According to ML-DFT-r2SCAN, Ge2 La2 O1 Sc2 (I4/mmm, #139) has a minimum principal-axis bare plasma energy ħω_p,min of 1.83 eV. According to ML-DFT-r2SCAN, Pd3 Rh1 Sr1 (Imma, #74) has a minimum principal-axis bare plasma energy ħω_p,min of 3.41 eV. At the ML-DFT-r2SCAN level, O6 Sb1 Sr3 (R-3, #148) shows a minimum principal-axis bare plasma energy ħω_p,min of 0.57 eV. According to ML-DFT-r2SCAN, Ag4 In6 Sr1 (P-6m2, #187) has a minimum principal-axis bare plasma energy ħω_p,min of 4.40 eV. According to ML-DFT-r2SCAN, V2Fe2Ni4BIr5 (P1) has a minimum principal-axis bare plasma energy ħω_p,min of 2.37 eV. At the ML-DFT-r2SCAN level, SrTiInPt2 (Pm) shows a minimum principal-axis bare plasma energy ħω_p,min of 2.02 eV. At the ML-DFT-r2SCAN level, Au5 Cu1 In4 (P4/mmm, #123) shows a minimum principal-axis bare plasma energy ħω_p,min of 7.30 eV. According to ML-DFT-r2SCAN, Cu1 Ga1 P1 Ti1 (P-6m2, #187) has a minimum principal-axis bare plasma energy ħω_p,min of 2.96 eV. According to ML-DFT-r2SCAN, C2 Hf1 Ta2 (C2/c, #15) has a minimum principal-axis bare plasma energy ħω_p,min of 3.16 eV. According to ML-DFT-r2SCAN, PuTbGe (I4/mmm) has a minimum principal-axis bare plasma energy ħω_p,min of 1.15 eV. At the ML-DFT-r2SCAN level, Ca6 Sr1 Zr2 (P-3m1, #164) shows a minimum principal-axis bare plasma energy ħω_p,min of 1.52 eV. At the ML-DFT-r2SCAN level, Cu3 Sn1 Zn4 (C2/m, #12) shows a minimum principal-axis bare plasma energy ħω_p,min of 6.41 eV. At the ML-DFT-r2SCAN level, La8Y14Sn9O10 (Cm) shows a minimum principal-axis bare plasma energy ħω_p,min of 1.09 eV. At the ML-DFT-r2SCAN level, La6Zn4IrPt6Rh (P-1) shows a minimum principal-axis bare plasma energy ħω_p,min of 2.60 eV. According to ML-DFT-r2SCAN, Y2PtAg3 (Pmm2) has a minimum principal-axis bare plasma energy ħω_p,min of 3.87 eV. According to ML-DFT-r2SCAN, Ni1 O4 Sc3 V12 (Cmcm, #63) has a minimum principal-axis bare plasma energy ħω_p,min of 1.44 eV.